Learned estimates of DFT results for known or invented materials (not first-principles results)

formula  theory  interface dipole [eV]
MgF₂(100) [P4₂/mnm] grown on BaHBr(001) [P4/nmm]  ML-r2SCAN+rVV10  0.14